Machine-learning estimates, not calculations

[ML-r2SCAN+rVV10] Au(110)/TiB2(10-12): work per unit area to separate the interface into two free surfaces = 3.47 J m⁻²
[ML-r2SCAN+rVV10] CrB(010)/BaCu2S2(100) (remark: this method failed a lab check: work of separation): work per unit area to separate the interface into two free surfaces = 3 J m⁻²
[ML-r2SCAN+rVV10] Fm-3m InTe(100) on I-42d CuPN2(101) (remark: this method failed a lab check: work of separation): work per unit area to separate the interface into two free surfaces = 1.61 J m⁻²
[ML-r2SCAN+rVV10] ZrMo2(111)/V3S(110): work per unit area to separate the interface into two free surfaces = 4.14 J m⁻²
[ML-r2SCAN+rVV10] LaCuO3(01-12)/Bi2TeO6(010) (remark: this method failed a lab check: work of separation): work per unit area to separate the interface into two free surfaces = 2.17 J m⁻²
[ML-r2SCAN+rVV10] TiB(001)/Nb3Si2(100): work per unit area to separate the interface into two free surfaces = 4.06 J m⁻²
[ML-r2SCAN+rVV10] R-3m TlBiS2(01-12) on R-3m B(10-11): work per unit area to separate the interface into two free surfaces = 2.12 J m⁻²
[ML-r2SCAN+rVV10] Pm-3m TiRe(111) on Pnma LaAsTe(001) (remark: this method failed a lab check: work of separation): work per unit area to separate the interface into two free surfaces = 2.75 J m⁻²
[ML-r2SCAN+rVV10] Ti6Ge5(010)/LuS(100): work per unit area to separate the interface into two free surfaces = 1.87 J m⁻²
[ML-r2SCAN+rVV10] Re(0001) deposited on SnO2(100) (remark: this method failed a lab check: a work of adhesion's change between two substrates): reversible work per unit area to separate the interface into two free surfaces = 2.92 J m⁻²
[ML-r2SCAN+rVV10] YOF(0001)/NaErS2(0001): work per unit area to separate the interface into two free surfaces = 0.36 J m⁻²
[ML-r2SCAN+rVV10] Ru5Si3(010)/BaCO3(001) (remark: this method failed a lab check: work of separation): work per unit area to separate the interface into two free surfaces = 0.66 J m⁻²